Values estimated by a neural network:

interface between amorphous Be₀.₉Y₀.₁O₁.₃₃Ge₀.₁₅ and GaN by ML-r2SCAN with hybrid band edges (remark: a learned potential made the glass; this method failed a lab check) => electron tunneling barrier 2.24 eV
interface between amorphous Ga₀.₇Al₀.₃O₁.₀₉N₀.₂₇ and Si by ML-r2SCAN with hybrid band edges (remark: a learned potential made the glass; this method failed a lab check) => electron tunneling barrier -0.20 eV
amorphous Hf1O1.71P0.19 on 4H-SiC by ML-r2SCAN with hybrid band edges (remark: a learned potential made the glass; this method failed a lab check) => electron tunneling barrier 0.90 eV
interface between amorphous Ho₂Zr₂O₇ and GaN by ML-r2SCAN with hybrid band edges (remark: a learned potential made the glass; this method failed a lab check; 4f levels left out) => electron tunneling barrier 1.47 eV
interface between amorphous Zr₂Nb₂O₉ and Si₃Ge by ML-r2SCAN with hybrid band edges (remark: a learned potential made the glass; this method failed a lab check) => electron tunneling barrier 0.63 eV
interface between amorphous Nb₀.₅Sc₀.₅O₁.₂₂N₀.₅₂ and Si by ML-r2SCAN with hybrid band edges (remark: a learned potential made the glass; this method failed a lab check) => electron tunneling barrier 0.13 eV
interface between amorphous Ta₀.₆Si₀.₄O₁.₆₇N₀.₄₂ and In₂AsP by ML-r2SCAN with hybrid band edges (remark: a learned potential made the glass; this method failed a lab check) => electron tunneling barrier 2.30 eV
amorphous Sr0.8Si0.2O1.2 on Ge7Sn by ML-r2SCAN with hybrid band edges (remark: a learned potential made the glass; this method failed a lab check) => electron tunneling barrier 2.72 eV
interface between amorphous Mg₀.₇Si₀.₃O₀.₉₅N₀.₂₄ and AlGaAs₂ by ML-r2SCAN with hybrid band edges (remark: a learned potential made the glass; this method failed a lab check) => electron tunneling barrier 1.19 eV
amorphous Si0.8Ho0.2O1.9 on 4H-SiC by ML-r2SCAN with hybrid band edges (remark: a learned potential made the glass; this method failed a lab check; 4f levels left out) => electron tunneling barrier 2.35 eV
interface between amorphous Nb₀.₈Hf₀.₂O₂.₄ and SiGe by ML-r2SCAN with hybrid band edges (remark: a learned potential made the glass; this method failed a lab check) => electron tunneling barrier 0.58 eV
interface between amorphous Lu₀.₈Sr₀.₂O₁.₄ and GaN by ML-r2SCAN with hybrid band edges (remark: a learned potential made the glass; this method failed a lab check) => electron tunneling barrier 1.44 eV
interface between amorphous Y₀.₈Sm₀.₂O₁.₅ and 4H-SiC by ML-r2SCAN with hybrid band edges (remark: a learned potential made the glass; this method failed a lab check; 4f levels left out) => electron tunneling barrier -0.19 eV
amorphous Al0.9Ta0.1O1.6 on Ge by ML-r2SCAN with hybrid band edges (remark: a learned potential made the glass; this method failed a lab check) => electron tunneling barrier 2.84 eV
interface between amorphous SrTiO₃ and GaN by ML-r2SCAN with hybrid band edges (remark: a learned potential made the glass; this method failed a lab check) => electron tunneling barrier 1.69 eV
interface between amorphous Sn₀.₈In₀.₂O₁.₉ and Si by ML-r2SCAN with hybrid band edges (remark: a learned potential made the glass; this method failed a lab check) => electron tunneling barrier -1.45 eV